| Formula | Method | Remark | Schottky barrier height for electrons [eV] |
|---|---|---|---|
| PtSi(100)/InGaO3(0001) stack | ML-r²SCAN+rVV10 with HSE06 band edges | this method failed a lab check | -0.2 |